Estimates, from a fitted model

compound | ML-estimated thermal conductivity k [W/(m K)]
K3Bi2Br9 0.331
ZrBr1.1305I2.0995 1.15
Ba2 Cl9 Pb1 Rb3 0.487
Ru1 S4 Ta1 11.3
Zr0.53Ti0.47CoSb 11.7
As1 B3 O13 Pt2 Y2 3.35
In5 S15 Tb3 Tm2 1.01
V2.85Ti0.15Si 13.1
Gd1 Na1 O8 W2 2.93
Al1 Cs7 O11 Se2 0.66
Al1 Li1 S2 10.4
Cl1 Na6 O5 P1 1.89
Tl3SbTe3 0.343
Co1 Er6 Te2 1.68
HY(MoO4)2 2.94
Eu3 Fe6 Ga2 O15 4.60
Li3 Mn2 O10 P1 Ti2 2.37
Co1 P1 Ta1 9.1
Al0.3In0.7As 6.6
TlP3O8 (P21/m) 1.83
CuCr1.75Sn0.25S4 1.91
Al0.77C0.23N 13.3
Br1 O1 P1 2.93
Fe3AuO6 6.1